Estimates for ideal, clean interfaces

ML-predicted r2SCAN+rVV10 gives tin disulfide (0001) [P-3m1] deposited on tin monoxide (001) [P4/nmm] a work of separation per unit area of 0.2 J/m².
ML-predicted r2SCAN+rVV10 gives bismuth trifluoride (101) [Pnma] deposited on praseodymium oxysulfide (0001) [P-3m1] a work of separation per unit area of 1.1 J/m².
ML-predicted r2SCAN+rVV10 gives tantalum disilicide (10-10) [P6_422] deposited on cesium fluoride (110) [Fm-3m] (remark: this method failed a lab check: work of separation) a work of separation per unit area of 1.3 J/m².
ML-predicted r2SCAN+rVV10 predicts that Ti4O5(100) [I4/m] deposited on cadmium(0001) [P6_3/mmc] has a work of separation per unit area of 1.2 J/m².
ML-predicted r2SCAN+rVV10 predicts that platinum ditelluride (0001) [P-3m1] deposited on rubidium bromide (100) [Fm-3m] (remark: this method failed a lab check: work of separation) has a work of separation per unit area of 0.2 J/m².
ML-predicted r2SCAN+rVV10 gives tantalum triselenide (001) [P2_1/m] deposited on CuAu(101) [P4/mmm] a work of separation per unit area of 1 J/m².
ML-predicted r2SCAN+rVV10 predicts that Gd2BiO2(103) [I4/mmm] deposited on Sr2PdO3(001) [Immm] (remark: this method failed a lab check: work of separation) has a work of separation per unit area of 1 J/m².
ML-predicted r2SCAN+rVV10 predicts that Mo3Ge(100) [Pm-3n] deposited on IrGe(001) [Pnma] has a work of separation per unit area of 3.7 J/m².
ML-predicted r2SCAN+rVV10 gives I4/mcm Mo5Si3(101) on Pnnm CrB4(001) a work of separation per unit area of 4.6 J/m².
ML-predicted r2SCAN+rVV10 gives Ru4Si3(001) [Pnma] deposited on potassium peroxide (110) [Cmce] (remark: this method failed a lab check: work of separation) a work of separation per unit area of 2.1 J/m².
ML-predicted r2SCAN+rVV10 gives dysprosium(0001) [P6_3/mmc] deposited on nickel disilicide (110) [Fm-3m] a work of separation per unit area of 3.4 J/m².
ML-predicted r2SCAN+rVV10 gives lithium oxide (111) [Fm-3m] deposited on RbTbSe2(0001) [R-3m] a work of separation per unit area of 0.2 J/m².
ML-predicted r2SCAN+rVV10 predicts that LuMg(110) [Pm-3m] deposited on rubidium fluoride (100) [Fm-3m] (remark: this method failed a lab check: work of separation) has a work of separation per unit area of 0.6 J/m².
ML-predicted r2SCAN+rVV10 predicts that AgMg(110) on KCl(110) (rock salt structure) (remark: this method failed a lab check: a work of adhesion's change between two substrates) has an interface separation energy of 0.4 J/m².
ML-predicted r2SCAN+rVV10 gives the strontium oxide (110)/calcium(001) interface (remark: this method failed a lab check: a work of adhesion's change between two substrates) an interface separation energy of 1.3 J/m².
ML-predicted r2SCAN+rVV10 predicts that platinum tetrafluoride (100) [Fdd2] deposited on Zn2PN3(100) [Cmc2_1] has a work of separation per unit area of 1.4 J/m².
ML-predicted r2SCAN+rVV10 gives P-3m1 TiTe2(0001) on P63/mmc SrIn2P2(0001) (remark: this method failed a lab check: work of separation) a work of separation per unit area of 0.8 J/m².
ML-predicted r2SCAN+rVV10 predicts that copper diselenide (101) [Pnnm] deposited on ruthenium ditelluride (100) [Pa-3] (remark: this method failed a lab check: work of separation) has a work of separation per unit area of 1.1 J/m².
ML-predicted r2SCAN+rVV10 predicts that aluminum antimonide (110) [F-43m] deposited on zinc orthostannate (100) [Imma] [spinel (110)] has a work of separation per unit area of 1.7 J/m².
ML-predicted r2SCAN+rVV10 predicts that R-3m Al4C3(0001) on P-4m2 AlGaAs2(001) [zincblende (100)] has a work of separation per unit area of 0.7 J/m².
ML-predicted r2SCAN+rVV10 predicts that CZTS(100) [I-4] deposited on silicon disulfide (010) [Ibam] has a work of separation per unit area of 0.2 J/m².
ML-predicted r2SCAN+rVV10 gives zirconium disilicide (001) [Cmcm] deposited on Ag3Sn(001) [Pmmn] a work of separation per unit area of 1.7 J/m².
ML-predicted r2SCAN+rVV10 gives TiRe(100) [Pm-3m] deposited on antimony telluride (0001) [R-3m] (remark: this method failed a lab check: work of separation) a work of separation per unit area of 2.5 J/m².
ML-predicted r2SCAN+rVV10 gives MgPd(100) [Pm-3m] deposited on NdHg(110) [Pm-3m] a work of separation per unit area of 2.6 J/m².
ML-predicted r2SCAN+rVV10 gives Sc5Si3(10-10) [P6_3/mcm] deposited on RbLaO2(10-14) [R-3m] (remark: this method failed a lab check: work of separation) a work of separation per unit area of 1.2 J/m².
ML-predicted r2SCAN+rVV10 gives gold(110) [Fm-3m] deposited on ditungsten carbide (010) [Pbcn] a work of separation per unit area of 3.3 J/m².
ML-predicted r2SCAN+rVV10 gives Cc Cu2SiS3(010) on Pnma Ca2Si(011) a work of separation per unit area of 1.5 J/m².
ML-predicted r2SCAN+rVV10 gives tantalum nitride (10-10) [P-6m2] deposited on strontium disulfide (112) [I4/mcm] (remark: this method failed a lab check: work of separation) a work of separation per unit area of 1 J/m².
ML-predicted r2SCAN+rVV10 predicts that Fm-3m Fe3Al(100) on Pm-3m Fe4N(110) has a work of separation per unit area of 4.5 J/m².
ML-predicted r2SCAN+rVV10 predicts that the Al-terminated Ti2AlN(0001)/calcium(001) interface (remark: this method has passed no lab check, and failed one on pairs that react) has an interface separation energy of 1.6 J/m².
ML-predicted r2SCAN+rVV10 gives Ba2ZnO3(001) [C2/c] deposited on neodymium nitride (100) [Fm-3m] a work of separation per unit area of 1 J/m².
ML-predicted r2SCAN+rVV10 predicts that Al(001) on Al2O3(11−20) (corundum structure) (remark: this method failed a lab check: a work of adhesion's change between two substrates) has an interface separation energy of 1.3 J/m².